Surrogate-model predictions

* tetragonal stannous oxide, (H_i–Cl_i) defect complex: ML-predicted HSE06 pairing energy (> 0 is attractive) for Cl_i′ + H_i• -> (Cl_i–H_i)× 0.79 eV
* monoclinic hafnia (P21/c), (In_Hf–Fe_Hf) defect complex: estimated HSE06 pairing energy (> 0 is attractive) for Fe_Hf× + In_Hf′ -> (Fe_Hf–In_Hf)′ 0.17 eV
* 4H-silicon carbide, (O_i–Cr_i) defect complex: surrogate HSE06 pairing energy (> 0 is attractive) for Cr_i• + O_i′′ -> (Cr_i–O_i)′ 1.83 eV
* HZO (HfZrO4) (Pc), (Ta_Hf–Ca_Hf) defect complex, modeled as an ordered alloy: ML-estimated HSE06 pairing energy (> 0 is attractive) for Fermi level at the host's own trapped hole's level 0.22 eV
* zinc-blende ZnSe, (H_i–Sn_Zn) defect complex: ML-predicted HSE06 pairing energy (> 0 is attractive) for Sn_Zn× + H_i• -> (Sn_Zn–H_i)• 1.29 eV
* h-BN (P63/mmc), C on B's site next to Y on B's site: surrogate HSE06 pairing energy (> 0 is attractive) for C_B× + Y_B× -> (C_B–Y_B)× 0.76 eV
* MgO (Fm-3m), interstitial C next to interstitial Ni: ML-HSE06 pairing energy (> 0 is attractive) for neutral pair from neutral constituents 1.23 eV
* tetragonal rutile stannic oxide, (Nb_Sn–Li_Sn) defect complex: ML-predicted HSE06 pairing energy (> 0 is attractive) for neutral pair from neutral constituents 3.15 eV
* A-lanthana, (Sn_La–Al_La) defect complex: surrogate HSE06 pairing energy (> 0 is attractive) for Al_La× + Sn_La′ -> (Al_La–Sn_La)′ 0.24 eV
* IGZO (InGaZnO4) (P2/m), (Fe_i–Al_In) defect complex, modeled as an ordered alloy: ML-HSE06 pairing energy (> 0 is attractive) for Al_In× + Fe_i• -> (Al_In–Fe_i)• 0.33 eV
* alpha-gallium(III) nitride, (Na_i–Cl_N) defect complex: ML-HSE06 pairing energy (> 0 is attractive) for Cl_N•• + Na_i• -> (Cl_N–Na_i)••• -0.86 eV
* alpha-aluminum oxide, (Zn_Al–Sn_Al) defect complex: ML-HSE06 pairing energy (> 0 is attractive) for Sn_Al• + Zn_Al′ -> (Sn_Al–Zn_Al)× 0.63 eV
* beta-gallium(III) oxide, (Ga_i–Re_Ga) defect complex: estimated HSE06 pairing energy (> 0 is attractive) for neutral pair from neutral constituents 1.11 eV
* 2H-MoS2 (P63/mmc), Ag on Mo's site next to Ge on Mo's site: estimated HSE06 pairing energy (> 0 is attractive) for Ag_Mo× + Ge_Mo′ -> (Ag_Mo–Ge_Mo)′ 0.52 eV
* diamond cubic Si (Fd-3m), Mo on Si's site next to Se on Si's site: ML-HSE06 pairing energy (> 0 is attractive) for Fermi level at the valence band maximum 0.03 eV
* wurtzite ZnO (P63mc), Ta on Zn's site next to Zr on Zn's site: ML-HSE06 pairing energy (> 0 is attractive) for neutral pair from neutral constituents -0.37 eV
* rhombohedral LaAlO3 (R-3c), Fe on La's site next to N on O's site: ML-predicted HSE06 pairing energy (> 0 is attractive) for Fe_La• + N_O•••• -> (Fe_La–N_O)••••• 0.94 eV
* C (Fd-3m), interstitial Cu next to interstitial K: ML-predicted HSE06 pairing energy (> 0 is attractive) for Cu_i× + K_i• -> (Cu_i–K_i)• 0.71 eV
* wurtzite aluminum nitride, (Va_N–Sn_Al) defect complex: surrogate HSE06 pairing energy (> 0 is attractive) for Sn_Al′ + Va_N× -> (Sn_Al–Va_N)′ 2.95 eV
* zinc-blende GaP (F-43m), Al on Ga's site next to As on P's site: ML-estimated HSE06 pairing energy (> 0 is attractive) for Al_Ga× + As_P× -> (Al_Ga–As_P)× -0.01 eV
* zinc-blende indium(III) phosphide (F-43m), (Zr_In–Se_P) defect complex: estimated HSE06 pairing energy (> 0 is attractive) for Fermi level in the middle of the gap -0.43 eV
* zinc-blende GaAs (F-43m), K on Ga's site next to interstitial O: ML-predicted HSE06 pairing energy (> 0 is attractive) for Fermi level at the valence band maximum 0.61 eV
* monoclinic zirconium dioxide (P21/c), (Fe_i–Ta_Zr) defect complex: ML-estimated HSE06 pairing energy (> 0 is attractive) for Ta_Zr• + Fe_i• -> (Ta_Zr–Fe_i)•• -0.15 eV
* alpha-quartz SiO2 (P3221), Sn on Si's site next to a vacancy of O: ML-estimated HSE06 pairing energy (> 0 is attractive) for Sn_Si× + Va_O× -> (Sn_Si–Va_O)× 1.89 eV